Machine-learning estimates, not calculations

* 4H-SiC, F interstitial adjacent to a N dopant on a Si site: ML-predicted HSE06 (remark: shallow levels aren't counted) transition level below conduction band (+2/0) 2.59 eV
* α-Al₂O₃, F interstitial adjacent to a Lu dopant on an Al site: estimated HSE06 (remark: shallow levels aren't counted) transition level above valence band (0/-1) 1.87 eV
* wurtzite GaN (P63mc), P on N's site next to Y on Ga's site: surrogate HSE06 (remark: shallow levels aren't counted) transition level above valence band (+4/+1) 0.13 eV
* polar orthorhombic HfO₂ (Pca2₁), Na interstitial adjacent to a La dopant on a Hf site: estimated HSE06 (remark: shallow levels aren't counted) transition level above valence band (+1/0) 0.6 eV
* diamond cubic Si (Fd-3m), interstitial Fe next to interstitial Si: estimated HSE06 (remark: shallow levels aren't counted) transition level above valence band (+1/0) 0.44 eV